Formula, Symmetry, System, Method, Remark, Result
Ca4GeTe2, "I-42d, no. 122", (312) surface plane, ML-r²SCAN+rVV10, -, surface energy 0.75 J/m2
amorphous B61Si24P15 oxide, -, -, ML-r²SCAN+rVV10, a learned potential made the glass, density 2.08 g/cm³